Rough figures, taken from calculations and perturbed at random

Compound	Space group	Case	Method	Remark	Result
cubic boron arsenide	F$\bar{4}$3m, No. 216	interstitial H paired with interstitial H	approximate HSE	-	pairing energy (Fermi energy at the valence band edge, positive if bound) 0.89 eV
monoclinic hafnia	-	O vacancy paired with C substituting for O	approximate HSE	-	pairing energy (Fermi energy at the conduction band edge, positive if bound) 0.02 eV
ZB gallium(III) arsenide	-	interstitial H paired with antisite As on the Ga sublattice	approximate HSE	-	pairing energy (As$_{\mathrm{Ga}}^{×}$ + H$_{\mathrm{i}}^{•}$ → (As$_{\mathrm{Ga}}$–H$_{\mathrm{i}}$)$^{•}$, positive if bound) 1.13 eV
wurtzite GaN	P63mc	Ca on Ga's site next to S on N's site	approximate HSE	-	pairing energy (Ca$_{\mathrm{Ga}}^{×}$ + S$_{\mathrm{N}}^{•}$ → (Ca$_{\mathrm{Ga}}$–S$_{\mathrm{N}}$)$^{•}$, positive if bound) 0.55 eV
4H-SiC	P63mc	Ti on Si's site next to interstitial C	approximate HSE	-	pairing energy (Ti$_{\mathrm{Si}}^{×}$ + C$_{\mathrm{i}}^{••}$ → (Ti$_{\mathrm{Si}}$–C$_{\mathrm{i}}$)$^{••}$, positive if bound) 0.91 eV
c-silicon	-	interstitial N paired with a substitutional S atom	approximate HSE	-	pairing energy (S$_{\mathrm{Si}}^{•}$ + N$_{\mathrm{i}}$′ → (S$_{\mathrm{Si}}$–N$_{\mathrm{i}}$)$^{×}$, positive if bound) 2.12 eV
wurtzite zinc(II) oxide	-	O vacancy paired with Si substituting for Zn	approximate HSE	-	pairing energy (Fermi energy at the conduction band edge, positive if bound) -1.48 eV
zinc-blende boron nitride	-	Mg substituting for B paired with Mg substituting for B	approximate HSE	-	pairing energy (Fermi energy at mid-gap, positive if bound) -1.18 eV
alpha-quartz SiO2	P3221	S on O's site next to interstitial O	approximate HSE	-	pairing energy (S$_{\mathrm{O}}^{×}$ + O$_{\mathrm{i}}^{×}$ → (S$_{\mathrm{O}}$–O$_{\mathrm{i}}$)$^{×}$, positive if bound) 3.31 eV
zinc-blende aluminum arsenide	F$\bar{4}$3m, No. 216	Al vacancy paired with Be substituting for Al	approximate HSE	Be_Al–v_Al can rearrange into a lower defect; v_Al can rearrange into a lower defect	pairing energy (Be$_{\mathrm{Al}}$′ + V$_{\mathrm{Al}}$′ → (Be$_{\mathrm{Al}}$–V$_{\mathrm{Al}}$)′′, positive if bound) -0.43 eV
ordered Hf$_{0.5}$Zr$_{0.5}$O$_{2}$	Pc, No. 7	Si substituting for Hf paired with Si substituting for Hf, an ordered alloy	approximate HSE	-	pairing energy (Si$_{\mathrm{Hf}}^{×}$ + Si$_{\mathrm{Hf}}^{×}$ → (Si$_{\mathrm{Hf}}$–Si$_{\mathrm{Hf}}$)$^{×}$, positive if bound) 0.63 eV
beta-gallium(III) oxide	C2/m, No. 12	Be substituting for Ga paired with Al substituting for Ga	approximate HSE	-	pairing energy (Al$_{\mathrm{Ga}}^{×}$ + Be$_{\mathrm{Ga}}$′ → (Al$_{\mathrm{Ga}}$–Be$_{\mathrm{Ga}}$)′, positive if bound) 0.41 eV
ZB indium(III) phosphide	-	O substituting for P paired with Cd substituting for In	approximate HSE	-	pairing energy (neutral pair from neutral constituents, positive if bound) 2.05 eV
rutile stannic oxide	-	Sn vacancy paired with an O vacancy	approximate HSE	v_O–v_Sn can rearrange into a lower defect; v_Sn(0) can rearrange into a lower defect; the host may rearrange around v_Sn(0); v_Sn can rearrange into a lower defect	pairing energy (neutral pair from neutral constituents, positive if bound) 4.29 eV
monoclinic ZrO2	P21/c	F on O's site next to Ti on Zr's site	approximate HSE	-	pairing energy (neutral pair from neutral constituents, positive if bound) 1.54 eV
CuAu-I ordered In$_{0.5}$Ga$_{0.5}$As	-	Te substituting for As paired with Be substituting for Ga, an ordered alloy	approximate HSE	-	pairing energy (Fermi energy at mid-gap, positive if bound) 0.69 eV
wurtzite AlN	P63mc	interstitial H next to interstitial N	approximate HSE	H_i–N_i(-4) may not be converged	pairing energy (H$_{\mathrm{i}}$′ + N$_{\mathrm{i}}$′′′ → (H$_{\mathrm{i}}$–N$_{\mathrm{i}}$)′′′′, positive if bound) -0.83 eV
disilicon dinitride oxide	Cmc2$_{1}$, No. 36	antisite N on the O sublattice paired with antisite N on the O sublattice	approximate HSE	-	pairing energy (Fermi energy at mid-gap, positive if bound) -0.75 eV
beta-silicon nitride	P6$_{3}$/m, No. 176	O substituting for N paired with C substituting for N	approximate HSE	-	pairing energy (C$_{\mathrm{N}}^{•}$ + O$_{\mathrm{N}}^{•}$ → (C$_{\mathrm{N}}$–O$_{\mathrm{N}}$)$^{••}$, positive if bound) -0.22 eV
cubic yttria	-	N substituting for O paired with Al substituting for Y	approximate HSE	-	pairing energy (Al$_{\mathrm{Y}}^{×}$ + N$_{\mathrm{O}}^{••}$ → (Al$_{\mathrm{Y}}$–N$_{\mathrm{O}}$)$^{••}$, positive if bound) 1.78 eV
α-Al2O3	R-3c	Ca on Al's site next to Y on Al's site	approximate HSE	-	pairing energy (Ca$_{\mathrm{Al}}^{•}$ + Y$_{\mathrm{Al}}^{•}$ → (Ca$_{\mathrm{Al}}$–Y$_{\mathrm{Al}}$)$^{••}$, positive if bound) -0.06 eV
zinc-blende GaSb	F-43m	Si on Sb's site next to a vacancy of Ga	approximate HSE	Si_Sb–v_Ga can rearrange into a lower defect	pairing energy (Fermi energy at mid-gap, positive if bound) -0.67 eV
α-germanium	-	interstitial O paired with a substitutional Sb atom	approximate HSE	-	pairing energy (neutral pair from neutral constituents, positive if bound) -0.01 eV